Machine-learning estimates, not calculations

the TiN(001)–ruthenium diboride-type OsB₂(110) interface was studied in ML-predicted r2SCAN+rVV10 (remark: this method has passed no lab check, and failed one on pairs that react), where its work of separation W_sep equals 2.07 J/m².
Within ML-predicted r2SCAN+rVV10, Ni₂In₃(011̄1) deposited on AuI(001) (remark: this method failed a lab check: work of separation) is found to have a work of separation W_sep of 0.4 J/m².
Within ML-predicted r2SCAN+rVV10, P63/mmc Ti2AlC(0001) on Fd-3m LuRh2(110) is found to have a work of separation W_sep of 4.68 J/m².
Rb₂Te(111) deposited on KCuO₂(110) was studied in ML-predicted r2SCAN+rVV10, where its work of separation W_sep equals 0.38 J/m².
Within ML-predicted r2SCAN+rVV10, B₆O(101̄1) deposited on Ba₂TiSi₂O₈(100) is found to have a work of separation W_sep of 1.75 J/m².
Within ML-predicted r2SCAN+rVV10, Mo₃Ge(110) deposited on Co₂Si(100) is found to have a work of separation W_sep of 5.2 J/m².
Within ML-predicted r2SCAN+rVV10, P-62m Pt2Ge(11-21) on F-43m DyNiSb(110) (remark: this method failed a lab check: work of separation) is found to have a work of separation W_sep of 2.43 J/m².
Pbcn FeAl3Si2(001) on Pbam PbZrO3(001) was studied in ML-predicted r2SCAN+rVV10 (remark: this method failed a lab check: work of separation), where its work of separation W_sep equals 2.16 J/m².
Within ML-predicted r2SCAN+rVV10, YAg(100) deposited on triclinic HfZrO₄(001) [baddeleyite (001)] (remark: this method failed a lab check: work of separation) is found to have a work of separation W_sep of 3.2 J/m².
Within ML-predicted r2SCAN+rVV10, VB₂(101̄1) deposited on YZn(110) is found to have a work of separation W_sep of 2.94 J/m².
Within ML-predicted r2SCAN+rVV10, the Ni(111)–C(0001) (graphite type) interface (remark: this method failed its lab check) is found to have a work of separation W_sep of 0.42 J/m².
LaSn₃(110) deposited on SrTl(100) was studied in ML-predicted r2SCAN+rVV10, where its work of separation W_sep equals 1.48 J/m².